A fitted model's guesses for materials that may not exist (not simulated directly):

1. AuAlTe2 (Ibam), Be on Al's site: ML-HSE06 (remark: further charges may be stable) transition level above valence band (0/-1) 0.1 eV
2. InSiTe3 (P-31m), N on Te's site: ML-HSE06 (remark: further charges may be stable) transition level above valence band (0/-1) 0.1 eV
3. Na2S (Fm-3m, #225), Ho incorporated on the Na sublattice: ML-r²SCAN with HSE06 band edges (remark: further charges may be stable; 4f levels left out) transition level above valence band (0/-1) 3.9 eV
4. Zn3SeS2 (Imm2), N on S's site: ML-HSE06 (remark: further charges may be stable) transition level above valence band (0/-1) 0.2 eV
5. wurtzite-stannite ZnAg₂SiS₄, C incorporated on the S sublattice (CS): ML-DD-RSH-CAM (remark: further charges may be stable) transition level above valence band (0/-1) 1.3 eV
6. Sr7Zr(BO3)6 (R-3), Zn on B's site: ML-r²SCAN with HSE06 band edges (remark: further charges may be stable) transition level above valence band (0/-1) 1.6 eV
7. Ti₂Ca₅Sb₆ (C2/m), Sb interstitial (Sbᵢ): ML-r²SCAN with HSE06 band edges (remark: further charges may be stable) transition level above valence band (0/-1) 0.3 eV
8. Zn₂TiO₄ (dizinc titanate) (P4₃22), interstitial H atom (Hᵢ): ML-DD-RSH-CAM (remark: further charges may be stable) transition level above valence band (0/-1) 5.1 eV
9. Ca₂SiO₄ (C2S) (Pnma), Rh incorporated on the Si sublattice (RhSi): ML-HSE06 (remark: further charges may be stable) transition level above valence band (0/-1) 3.2 eV
10. SnBeAg₂S₄ (I4̄), Be-on-Sn antisite (BeSn): ML-HSE06 (remark: further charges may be stable) transition level above valence band (0/-1) 0.5 eV
11. Ba4SnTe5 (I4/mmm), In on Sn's site: ML-r²SCAN+rVV10 with HSE06 band edges (remark: further charges may be stable) transition level above valence band (0/-1) 0.6 eV
12. Tm₂S₃ (thulium sesquisulfide) (Pnma), N incorporated on the S sublattice (NS): ML-r²SCAN+rVV10 with HSE06 band edges (remark: further charges may be stable; 4f levels left out) transition level above valence band (0/-1) 0.6 eV
13. ordered CdTe₀.₂S₀.₈ (I4̄m2), As incorporated on the S sublattice (AsS): ML-r²SCAN+rVV10 with HSE06 band edges (remark: further charges may be stable) transition level above valence band (0/-1) 0.4 eV
14. Ga₃Cu₃Te₄Se₂ (C2), N incorporated on the Se sublattice (NSe): ML-HSE06 (remark: further charges may be stable) transition level above valence band (0/-1) 0.0 eV
15. SnCdCu₂Te₄ (Cmcm), Cu vacancy (VCu): ML-r²SCAN+rVV10 with HSE06 band edges (remark: further charges may be stable) transition level above valence band (0/-1) 0.0 eV
16. C₅H₅MoClN₃O₃ (P2₁2₁2), N vacancy (VN): ML-DD-RSH-CAM (remark: further charges may be stable) transition level above valence band (0/-1) 3.7 eV
17. Al₂Ag₂SSe₃ (C2), Se vacancy (VSe): ML-r²SCAN+rVV10 with HSE06 band edges (remark: further charges may be stable) transition level above valence band (0/-1) 2.1 eV
18. ordered Ge₀.₅Si₀.₅O₂ (P3₁21), Al incorporated on the Si sublattice (AlSi): ML-r²SCAN with HSE06 band edges (remark: further charges may be stable) transition level above valence band (0/-1) 2.3 eV
19. Sc₂Ge₂O₇ (scandium digermanate) (C2/m), N incorporated on the O sublattice (NO): ML-HSE06 (remark: further charges may be stable) transition level above valence band (0/-1) 2.7 eV
20. ordered BeTe₀.₅S₀.₅ (I4̄2d), Al incorporated on the Be sublattice (AlBe): ML-HSE06 (remark: further charges may be stable) transition level above valence band (0/-1) 2.9 eV
21. Zn2Si2As3P (C2), Li on Zn's site: ML-HSE06 (remark: further charges may be stable) transition level above valence band (0/-1) 0.0 eV
22. Hf₃Si₃N₈ (C2), N interstitial (Nᵢ): ML-r²SCAN with HSE06 band edges (remark: further charges may be stable) transition level above valence band (0/-1) 1.6 eV
23. Mg₃Ba₂F₁₀ (C2/m), K incorporated on the Ba sublattice (KBa): ML-HSE06 (remark: further charges may be stable) transition level above valence band (0/-1) 1.1 eV
24. Sn₃TiO₈ (Immm), Al incorporated on the Ti sublattice (AlTi): ML-r²SCAN with HSE06 band edges (remark: further charges may be stable) transition level above valence band (0/-1) 0.8 eV
25. Mg₂BaAs₂ (P3̄m1), K incorporated on the Ba sublattice (KBa): ML-r²SCAN+rVV10 with HSE06 band edges (remark: further charges may be stable) transition level above valence band (0/-1) 0.0 eV
26. BaSe₃ (barium triselenide) (P4̄2₁m), N incorporated on the Se sublattice (NSe): ML-HSE06 (remark: further charges may be stable) transition level above valence band (0/-1) 1.2 eV
27. InSb (P63mc), Mg on In's site: ML-r²SCAN+rVV10 with HSE06 band edges (remark: further charges may be stable) transition level above valence band (0/-1) 0.0 eV
28. ZrO₂ (zirconium oxide) (Pbca), N incorporated on the O sublattice (NO): ML-r²SCAN with HSE06 band edges (remark: further charges may be stable) transition level above valence band (0/-1) 2.2 eV
29. Nd₄Li₅Si₄O₁₆F (I4̄), O-on-F antisite (OF): ML-r²SCAN with HSE06 band edges (remark: further charges may be stable; 4f levels left out) transition level above valence band (0/-1) 2.0 eV
30. BZT (barium zinc tantalum oxide), Ta vacancy (VTa): ML-DD-RSH-CAM (remark: further charges may be stable) transition level above valence band (0/-1) 2.6 eV
31. La₂BWN₅ (P2₁), N vacancy (VN): ML-r²SCAN with HSE06 band edges (remark: further charges may be stable) transition level above valence band (0/-1) 2.6 eV
32. YSr₂SbO₆ (P2₁/c), C incorporated on the Sb sublattice (CSb): ML-HSE06 (remark: further charges may be stable) transition level above valence band (0/-1) 1.6 eV